{"compound": "melt-quenched amorphous Ti₆₁Y₁₂B₂₇", "method": "ML-DFT-r2SCAN", "remark": "a learned potential made the glass", "gravimetric density [g/cm^3]": 4.43}
{"compound": "orthorhombic Y₃Al₃In₄Si₃O₂₁", "space_group": "Pmmm", "method": "ML-DFT-HSE06", "high-frequency dielectric constant": 3.34}
{"compound": "monoclinic Sn₂Te₅", "space_group": "C2/m", "system": "H interstitial", "method": "an ML model of the study of a defect (r2SCAN+rVV10, against HSE06's band edges)", "remark": "further charges may be stable", "energy of formation of the defect with the Fermi energy at the gap centre, in the growth limit that favours it [eV]": 1.35}
{"compound": "monoclinic ZnBe₂Te₃", "space_group": "C2", "method": "ML-r2SCAN and r2SCAN+rVV10", "static k value": 9.2}